Rough figures, taken from calculations and perturbed at random

{"compound": "HfO4Zr", "space_group": "Pc, #7", "system": "La substituting for Hf complexed with La substituting for Hf, long-range-ordered alloy", "method": "approximate HSE06", "remark": "the host may rearrange around La_Hf–La_Hf(0); La_Hf–La_Hf can rearrange into a lower defect", "complex binding energy (La_Hf (q = 0) + La_Hf (q = 0) → (La_Hf-La_Hf) (q = 0), positive = bound) [eV]": 0.43}
{"compound": "baddeleyite-type HfO2", "system": "Sc substituting for Hf complexed with Sc substituting for Hf", "method": "approximate HSE06", "complex binding energy (Sc_Hf (q = 0) + Sc_Hf (q = 0) → (Sc_Hf-Sc_Hf) (q = 0), positive = bound) [eV]": 0.49}
{"compound": "C", "space_group": "Fd-3m, #227", "system": "C vacancy complexed with a C vacancy", "method": "approximate HSE06", "complex binding energy (V_C (q = -1) + V_C (q = -1) → (V_C-V_C) (q = -2), positive = bound) [eV]": 2.78}
{"compound": "beta-Ga2O3", "space_group": "C2/m, #12", "system": "interstitial Li atom complexed with C substituting for O", "method": "approximate HSE06", "complex binding energy (neutral pair from neutral constituents, positive = bound) [eV]": 0.52}
{"compound": "monoclinic ZrO2", "space_group": "P21/c", "system": "C on O's site next to C on O's site", "method": "approximate HSE06", "remark": "C_O–C_O(+8) has rearranged away from the named sites; C_O–C_O(+8) may not be converged; the host may rearrange around C_O(+4); a level of C_O–C_O may be missing", "complex binding energy (C_O (q = +4) + C_O (q = +4) → (C_O-C_O) (q = +8), positive = bound) [eV]": -0.76}
{"compound": "N2OSi2", "space_group": "Cmc21, #36", "system": "Al substituting for Si complexed with Al substituting for Si", "method": "approximate HSE06", "complex binding energy (neutral pair from neutral constituents, positive = bound) [eV]": 0.3}
{"compound": "zincblende InP", "system": "Sn substituting for In complexed with O substituting for P", "method": "approximate HSE06", "complex binding energy (Fermi level in the middle of the gap, positive = bound) [eV]": -0.02}
{"compound": "α-quartz O2Si", "space_group": "P3221, #154", "system": "interstitial H atom complexed with S substituting for O", "method": "approximate HSE06", "complex binding energy (neutral pair from neutral constituents, positive = bound) [eV]": 0.33}
{"compound": "GaInO4Zn", "space_group": "P2/m, #10", "system": "Zn antisite on the Ga site complexed with Li substituting for Zn, long-range-ordered alloy", "method": "approximate HSE06", "complex binding energy (Li_Zn (q = 0) + Zn_Ga (q = 0) → (Li_Zn-Zn_Ga) (q = 0), positive = bound) [eV]": -0.13}
{"compound": "zircon (O4SiZr)", "system": "La substituting for Zr complexed with La substituting for Zr", "method": "approximate HSE06", "complex binding energy (neutral pair from neutral constituents, positive = bound) [eV]": 0.5}
{"compound": "c-BN", "system": "N vacancy complexed with C substituting for N", "method": "approximate HSE06", "remark": "C_N–v_N can rearrange into a lower defect; v_N can rearrange into a lower defect", "complex binding energy (Fermi level at the valence band maximum, positive = bound) [eV]": 1.16}
{"compound": "cubic SZn", "system": "interstitial H atom complexed with Cl substituting for S", "method": "approximate HSE06", "complex binding energy (Fermi level in the middle of the gap, positive = bound) [eV]": 0.05}